Estimated by a model fitted to DFT

ML-r2SCAN+rVV10 gives Fm-3m TmN(100) on Fm-3m LiBr(100) a W_sep of 0.43 J/m².